{"compound": "(NH4)2In2Bi2P4O16(OH)2", "space_group": "P21/c", "method": "ML-r2SCAN with spin–orbit coupling", "r²SCAN energy gap with spin-orbit interaction [eV]": 3.94}
{"compound": "LaRhAu", "space_group": "No. 74", "method": "ML-r2SCAN", "Im ε_inter at ħω = 0.5 eV": 48}
{"compound": "MgCu5Ni2Au5", "space_group": "No. 123", "method": "ML-r2SCAN", "C_abs/V of a small sphere in water (400–700 nm) [μm²/μm³]": 21.2}
{"compound": "Pd2Ru3Pt", "space_group": "No. 166", "method": "ML-r2SCAN", "reflectivity at 633 nm [%]": 80.3}
{"compound": "Sr3RhPd2", "space_group": "Cmmm", "method": "ML-r2SCAN", "worst-axis resistivity scaling figure of merit ρ_0 × λ [×10⁻¹⁶ Ω m²]": 29.6}
{"compound": "V6CoRh2", "space_group": "Fmmm", "method": "ML-r2SCAN", "shear-wave speed c_s [km s⁻¹]": 3.30}
{"compound": "SrLaTi", "space_group": "No. 194", "method": "ML-r2SCAN", "Im ε_inter at ħω = 5 eV": 2.94}
{"compound": "MgZnSb", "space_group": "No. 187", "method": "ML-r2SCAN", "Im ε_inter at ħω = 0.5 eV": 3.28}